Machine-learning estimates for known or invented materials

Calculations on Sr₄Sn₃O₁₀ (space group Pnma) with ML-r2SCAN yield an electronic permittivity of 3.8. With ML-r2SCAN+rVV10, we obtain for Ge5H7N5O6 (space group P21212) a hole mass of 7 m_e.